Estimated by a model fitted to DFT

| compound | symmetry | system | method | remark | result |
|---|---|---|---|---|---|
| 4H-SiC | P63mc | vanadium (V, which isn't a vacancy) on Si's site next to vanadium (V, which isn't a vacancy) on Si's site | estimated DFT-HSE06 | shallow levels aren't counted | transition level above valence band (+2/+1) 0.45 eV |
| monoclinic HfO₂ | #14 | Fe-Si pair (Feᵢ–Si_Hf) | surrogate DFT-HSE06 | shallow levels aren't counted | transition level above valence band (+3/+2) 1.85 eV |